formula, space group, method, hole mass [m_e]
Nb2O(VO4), Pnma, ML-r2SCAN+U, 4